These calculated values have been blurred a little, so none is exact

1. 4H-SiC, diffusion of the Bi_Si-V_Si complex, singly positive, unpaired electrons: 2: approximate HSE06 migration energy in the (0 0 1) plane 6.44 eV
2. monoclinic HfO2 (space group P21/c, monoclinic), Ba_Hf–W_Hf pair: approximate HSE06 (−1/−2) double acceptor level above the valence band 3.83 eV
3. monoclinic Ga2O3, Fe_Ga–Li_i pair: approximate HSE06 complex binding energy for (Fe_Ga–Li_i) (q = +1) formed from Fe_Ga (q = 0) + Li_i (q = +1) (positive means attraction) 0.12 eV